Estimated by a model fitted to DFT

Al on C's site next to Zn on C's site in diamond was studied in ML-HSE06 (remark: shallow levels aren't counted), where its energy of the -1/-2 transition above the valence band top equals 4.88 eV.

The nearest-neighbour pair of the Ge-on-C substitution and the S-on-C substitution in 4H-SiC [P63mc] was studied in estimated HSE06, where its binding energy for all-neutral constituents equals -0.09 eV.

Within ML-predicted HSE06, P on Si's site next to Sr on Si's site in zircon-type HfSiO4 is found to have a complex binding energy, P_Si(+1) + Sr_Si(+2) → P_Si–Sr_Si(+3) of -0.22 eV.

Within estimated HSE06, K on Zr's site next to Sc on Zr's site in monoclinic ZrO2 [P21/c] (remark: shallow levels aren't counted) is found to have a ε(-2/-4) referenced to the valence band edge of 2.18 eV.

Y occupying one Mo site next to F occupying one S site in 2H-MoS2 [P63/mmc] was studied in surrogate HSE06, where its binding energy (positive if they attract) (F_S(+1) + Y_Mo(-1) → F_S–Y_Mo(0)) equals 1.58 eV.

Within estimated HSE06, the La_Mg-V_Mg pair in the -1 charge state in MgO [Fm-3m] (rock-salt) is found to have a long-range migration barrier of 3.08 eV.

Within ML-r2SCAN, diffusing Ru interstitials in the 0 charge state in Cu2O [Pn-3m] (cuprite) is found to have an energy barrier for diffusion (excluding formation) of 0.92 eV.

Within ML-r2SCAN, the +2 state of interstitial Ca atoms in AlAs [F-43m] (zinc-blende) is found to have a migration barrier of 1.56 eV.